According to ML-r²SCAN, orthorhombic Al2GaCu3Hg2S8 in No. 71 has a total IR intensity of 5192 km/mol.
According to ML-r2SCAN+rVV10 and r2SCAN, triclinic HoSBr in No. 2 has a total IR intensity of 813 km/mol.
At the ML-r2SCAN and HSE06 level, monoclinic Ra2Cu(GaO3)2 in No. 12 shows a total IR intensity of 5777 km/mol.
According to ML-r2SCAN+U and HSE06, CrMgVO4 in Cmcm has a total IR intensity of 5167 km/mol.
According to ML-r²SCAN, YBiHgO4 in C2/m has a total IR intensity of 5603 km/mol.
According to ML-r²SCAN, Li6DySbO10 in I41/amd has a total IR intensity of 10040 km/mol.
According to ML-r²SCAN, tetragonal SrZnAsF in No. 129 has a total IR intensity of 1275 km/mol.
According to ML-r2SCAN+U and HSE06, rhombohedral Ce2SF4 in No. 166 has a total IR intensity of 3248 km/mol.